Estimates for ideal, clean interfaces

SnO2(110) on top of AgBr(100) by estimated r²SCAN+rVV10 -> ideal work of separation (W_sep) 0.7 J m-2
VNi3(112) on top of CdF2(111) by estimated r²SCAN+rVV10 (remark: this method failed a lab check: work of separation) -> ideal work of separation (W_sep) 1.3 J m-2
SrMg(110) on top of Pb2ZrTiO6(110) [perovskite (100)] by estimated r²SCAN+rVV10 (remark: this method failed a lab check: work of separation) -> ideal work of separation (W_sep) 1.5 J m-2
Nb3Si(100) on top of ZrN(100) by estimated r²SCAN+rVV10 -> ideal work of separation (W_sep) 2.7 J m-2
R-3m Bi(01-12) on Immm Sr2PdO3(101) by estimated r²SCAN+rVV10 (remark: this method failed a lab check: work of separation) -> ideal work of separation (W_sep) 0.6 J m-2
Ta2N(0001) on top of Ge(111) by estimated r²SCAN+rVV10 (remark: this method failed a lab check: work of separation) -> ideal work of separation (W_sep) 3.4 J m-2
Ti3Al(0001) on top of Ta3AlC2(0001) by estimated r²SCAN+rVV10 -> ideal work of separation (W_sep) 4.9 J m-2
Hf3AlN(001) on top of Nb4O5(201) by estimated r²SCAN+rVV10 -> ideal work of separation (W_sep) 3 J m-2
Y2BiO2(001) on top of ZnAl2O4(100) by estimated r²SCAN+rVV10 (remark: this method failed a lab check: work of separation) -> ideal work of separation (W_sep) 3 J m-2
Ni(110) on top of Zr5Te6(10-10) by estimated r²SCAN+rVV10 -> ideal work of separation (W_sep) 2.9 J m-2
Fd-3m NdPt2(111) on Im-3m Li(111) by estimated r²SCAN+rVV10 -> ideal work of separation (W_sep) 2.4 J m-2
P6/mmm YGa2(0001) on I41md NbAs(001) by estimated r²SCAN+rVV10 -> ideal work of separation (W_sep) 3.4 J m-2
Ta5B6(010) on top of CdTe(100) by estimated r²SCAN+rVV10 (remark: this method failed a lab check: work of separation) -> ideal work of separation (W_sep) 1.7 J m-2
V5Si3(100) on top of Co2B(101) by estimated r²SCAN+rVV10 -> ideal work of separation (W_sep) 4.9 J m-2
Im-3m Nb(110) on P6/mmm ThNi2(0001) by estimated r²SCAN+rVV10 -> ideal work of separation (W_sep) 4.5 J m-2
I4/mmm WSi2(110) on Pnma Sb2S3(100) by estimated r²SCAN+rVV10 (remark: this method failed a lab check: work of separation) -> ideal work of separation (W_sep) 1.2 J m-2